Surrogate-model predictions for materials that may not exist (not first-principles results).

CaAgNiReO6 (P21) | ML-r²SCAN+U shifted to the HSE06 gap | predicted onset above band gap 0.091 eV
titanium chromium cobalt selenide Ti2Cr2CoSe7 (Fd-3m) | ML-r²SCAN+D4 | size of the spin polarisation at Fermi level 86.9 %